Calculated results with some random noise added

{"compound": "monoclinic gallia", "system": "substitutional Sn impurity at the Ga site paired with a substitutional Zn impurity at the Ga site", "method": "approximate HSE06", "binding energy (positive means attraction) for Sn_Ga (q = +1) + Zn_Ga (q = -1) ⇌ (Sn_Ga–Zn_Ga) (q = 0) [eV]": 0.88}
{"compound": "ZnS", "space_group": "F-43m", "system": "Co migration by the interstitial mechanism, zinc-blende, charge +1, unpaired electrons: 2", "method": "approximate r²SCAN", "migration barrier for 3D percolation [eV]": 0.8}
{"compound": "alpha-beryllia", "system": "O vacancy paired with an O vacancy", "method": "approximate HSE06", "remark": "v_O–v_O(+4) may not be converged", "binding energy (positive means attraction) for V_O (q = +2) + V_O (q = +2) ⇌ (V_O–V_O) (q = +4) [eV]": -2.24}
{"compound": "Si", "space_group": "Fd-3m", "system": "S migration by the vacancy mechanism, diamond-cubic, on Si's site, paired with a vacancy of Si, charge +1, unpaired electrons: 1", "method": "approximate r²SCAN", "remark": "The lowest form's or the saddle's largest moves, in the smaller cell and then in HSE06, add up to over 0.8 Å, so HSE06's value is less sure", "migration barrier for 3D percolation [eV]": 2.71}